Machine-learning estimates, not calculations

Q: What does ML-predicted r2SCAN give for interstitial Au diffusion in SiC [F-43m] (3C, charge -1)?
A: The diffusion barrier is 1.77 eV.